Predictions of a model fitted to DFT for real and hypothetical materials (not simulated directly):

Calculations on Pr3Lu2SiBr11 in P4/n with ML-r²SCAN+rVV10 yield an electron band mass of 1.74 m₀.
With ML-HSE06+SOC, we obtain for In0.8125Al0.1875As0.125P0.875/In0.625Al0.125Ga0.25As on InAs(001) (remark: this method failed a lab check) a hole barrier from In0.8125Al0.1875As0.125P0.875 into In0.625Al0.125Ga0.25As of -0.27 eV.
Calculations on a pair of As_Te and Te_As antisite defects in arsenopyrite-type FeAsTe (charge: 0) with ML-r2SCAN meta-GGA yield a formation energy of a pair of neighbouring anti-site defects of 0.38 eV.
Calculations on an IrMgLaGe2(100) slab in I-4m2 with ML-r2SCAN meta-GGA yield a γ_surf of 1.11 J m⁻².